formula, space group, functional, remark, result
crystalline HfC on amorphous HfSiO4, -, ML-r2SCAN meta-GGA, a learned potential made the glass, unrelaxed work of separation 1.2 J/m²
InNaO8Te2, "P-3m1, #164", ML-r2SCAN meta-GGA, -, electronic permittivity 3.0
silver containing dissolved hydrogen at 800 kelvin, -, ML-r2SCAN meta-GGA, -, free energy of segregation to grain boundaries 0.0 eV
HfSi, P213, "ML-r²SCAN, quasi-harmonic to first order", -, mean linear thermal expansion at 300 K by r2SCAN 7 10⁻⁶/K